{"compound": "AgYW2O8", "space_group": "I-4", "method": "ML-r2SCAN shifted to the HSE06 gap", "refractive index n in the crystallographic c direction at λ = 589 nm": 2.09}
{"compound": "Tl2Ac2Ti3O10", "space_group": "I4/mmm", "method": "ML-r2SCAN+rVV10 shifted to the HSE06 gap", "refractive index n in the crystallographic c direction at λ = 589 nm": 2.39}
{"compound": "GeSnTe", "space_group": "Pca2_1", "method": "ML-r2SCAN shifted to the HSE06 gap + SOC", "refractive index n in the crystallographic c direction at λ = 589 nm": 4.74}
{"compound": "RbAg2PSe4", "space_group": "I222", "method": "ML-r2SCAN+rVV10 shifted to the HSE06 gap", "refractive index n in the crystallographic c direction at λ = 589 nm": 2.62}